Approximate values from a learned model.

We ran ML-r²SCAN+rVV10 with HSE06 band edges on P-4m2 InGaAs2(112) [zincblende (110)] on P-3m1 CaZn2As2(10-11) and found that its valence band offset (InGaAs2 relative to CaZn2As2) is -0.41 eV. We ran ML-r²SCAN+rVV10 with HSE06 band edges on ZnP2(001) with a CaF2(110) overlayer and found that its valence band offset (CaF2 relative to ZnP2) is -4.94 eV. We ran ML-r²SCAN+rVV10 with HSE06 band edges on hexagonal CdS(0001)A with an AlN(11-20) overlayer and found that its valence band offset (AlN relative to CdS) is -0.77 eV. We ran ML-r²SCAN+rVV10 with HSE06 band edges on P42/mnm ZnSb2O6(100) on P42/mnm MgSb2O6(100) and found that its valence band offset (ZnSb2O6 relative to MgSb2O6) is 0.04 eV. When La2Zr2O7(110) with a B4C(010) overlayer is calculated with ML-r²SCAN+rVV10 with HSE06 band edges, the valence band offset (B4C relative to La2Zr2O7) is 2.23 eV. When PbS(100) with an YN(100) overlayer is calculated with ML-r²SCAN+rVV10 with HSE06 band edges, the valence band offset (YN relative to PbS) is -0.33 eV. When Rb2PtS2(011) with an AgInTe2(001) overlayer is calculated with ML-r²SCAN+rVV10 with HSE06 band edges, the valence band offset (AgInTe2 relative to Rb2PtS2) is -0.04 eV. We ran ML-r²SCAN+rVV10 with HSE06 band edges on hexagonal CuI(11-20) with a SrO(100) overlayer and found that its valence band offset (SrO relative to CuI) is -1.26 eV.